Q: What does ML-r2SCAN give for YHfTi8Te2S3 in R3m?
A: The universal anisotropy factor AU is 0.275.

Task: estimate the ML-r2SCAN result for cubic Au3 In2 Os9 V10 in No. 221.
Answer: universal anisotropy factor AU 0.184